VSr2S5 (#15), Sr vacancy migration, ion charge: 3, path: the easiest by ML-r2SCAN+U on a learned potential's paths => diffusion barrier 0.9 eV
VCoO4 (#215) by ML-DFT (r2SCAN) => predicted energy gap 1.1 eV